| formula | space group | theory | imaginary part of the interband dielectric function at 1.5 eV |
|---|---|---|---|
| Fe4NbV2 | P4_2/mnm, tetragonal | ML-r²SCAN | 34.8 |
| LaMgAgGa2 | P4/nmm | ML-r²SCAN | 19.6 |